Estimates, from a fitted model

ML-estimated enthalpy of formation ΔH_f [eV/atom]
GeZn$_{2}$: -0.04
BiPdSeO$_{6}$: -0.9
YBr$_{4}$: -1.9
TiRu$_{2}$Sn: -0.65
Cs$_{2}$NaCeH$_{6}$: -0.49
N$_{3}$C: 0.59
CoCl$_{2}$O$_{4}$: -0.37
rhenium(IV) fluoride: -2.1
HoBrO: -3.3
Hf$_{2}$Ag$_{3}$B: -0.33
MnAu$_{2}$F$_{8}$: -1.6
Y$_{3}$Si$_{6}$P$_{11}$: -0.67
AgGeN: 0.17
Na$_{2}$H$_{4}$O$_{3}$: -1.4
Ni2TeO4 (Pnma): -1.2
Zr2Zn3: -0.38
lithium fluorosilicate: -3.4
K$_{2}$WI$_{6}$: -0.8
Ti$_{3}$Sn: -0.38
orthorhombic RbAsO$_{3}$ (Pnma, #62): -1.8
BaSbGe2: -0.55
cubic SbCo$_{2}$Ni (Fm$\bar{3}$m, #225): -0.08
cubic Li$_{7}$AsSe$_{6}$ (P2$_{1}$3, #198): -1.1
Ce$_{3}$Ga: -0.39
Ag$_{0.17}$Te$_{0.83}$: -0.02
HfAu$_{2}$: -0.60
Mn3Au: -0.11
Co4La2O19Te6: -1.7
Li$_{2}$Ge: -0.35
CaPAgO4: -2.5
EuCr$_{2}$SnSe$_{5}$: -1.0
Al$_{0.9}$Ag$_{0.0045}$Mg$_{0.0255}$Zn$_{0.07}$: -0.06